Surrogate-model predictions for known or invented materials.

[ML-r2SCAN+rVV10] glassy Al2O3-HfO2-SrO (molar ratio 75.4:14:10.5) (remark: a learned potential made the glass): formation energy = -3.3 eV/atom
[ML-r2SCAN+rVV10] glassy Al2O3-SiO2-La2O3 (molar ratio 54:41.3:4.8) (remark: a learned potential made the glass): formation energy = -3.2 eV/atom